Task: estimate the ML-r2SCAN+rVV10 with HSE06 band edges result for monolayer WSSe (S side down) on Ir(100) (remark: this method failed a lab check).
Answer: n-type SBH 0.8 eV

Task: estimate the ML-DFT (r2SCAN) result for GaLiGe2N4 (I-4, No. 82).
Answer: shear modulus G 103 GPa

Task: estimate the ML-DFT (r2SCAN) result for GaMn2Ta (4 0 -1) (C2/m, No. 12).
Answer: work function 4.2 eV

Q: What does ML-r2SCAN+rVV10 give for ordered RhI0.5Br1.5Cl (P1, No. 1)?
A: The formation energy is -0.6 eV atom⁻¹.